Surrogate-model predictions

When the Si_{C}–Co_{i} pair in 4H-silicon carbide is calculated with surrogate hybrid DFT (HSE06), the complex binding energy (Si_{C}^{×} + Co_{i}′ -> (Si_{C}–Co_{i})′, positive = bound) is 0.42 eV.
We ran ML-estimated DFT (r2SCAN) on interstitial Cl diffusion in diamond-cubic silicon (singly negative) and found that its migration barrier is 1.14 eV.
When the Mg_{Ga}–Sr_{Ga} pair in β-gallium oxide (#12) is calculated with estimated hybrid DFT (HSE06), the complex binding energy (Mg_{Ga}′ + Sr_{Ga}^{×} -> (Mg_{Ga}–Sr_{Ga})′, positive = bound) is 0.25 eV.
We ran ML-hybrid DFT (HSE06) on the B_{Al}–Li_{i} pair in theta-alumina and found that its complex binding energy (Fermi level at the conduction band minimum, positive = bound) is 1 eV.
When Sn on Si's site next to interstitial K in zinc-blende SiGe (F-43m) (an ordered alloy) is calculated with ML-predicted hybrid DFT (HSE06), the complex binding energy (Sn_{Si}^{×} + K_{i}^{•} -> (Sn_{Si}–K_{i})^{•}, positive = bound) is 0.11 eV.
When the N_{O}–Ti_{Y} pair in bixbyite yttrium oxide is calculated with estimated hybrid DFT (HSE06), the complex binding energy (N_{O}^{•} + Ti_{Y}^{•} -> (N_{O}–Ti_{Y})^{••}, positive = bound) is 0.83 eV.
We ran ML-estimated hybrid DFT (HSE06) on Na on W's site next to interstitial W in 2H-WSe2 (P63/mmc) (remark: shallow levels aren't counted) and found that its (+/0) donor level above the valence band is 0.24 eV.
When the Mn_{i}–O_{i} pair in hexagonal lanthanum oxide is calculated with estimated hybrid DFT (HSE06) (remark: shallow levels aren't counted), the (2-/3-) triple acceptor level below the conduction band is 0.71 eV.